Predictions of a model fitted to DFT for materials that may not exist (not calculations):

[ML-r2SCAN+rVV10] single-layer MoSi2N4 contacted by Td-WTe2: unrelaxed work of separation W_sep = 0.26 J/m2
[ML-r2SCAN+rVV10] single-layer α-In2Se3 (octahedral In down) contacted by Ti2CCl2: unrelaxed work of separation W_sep = 0.24 J/m2
[ML-r2SCAN meta-GGA] Hf2VB6 [P6/mmm, No. 191]: intrinsic resistivity at 300 K = 10.6 μΩ-cm
[ML-r2SCAN+rVV10] Cs4Ac3BiS8 [I-42m, No. 121]: effective mass of electrons = 0.81 m_0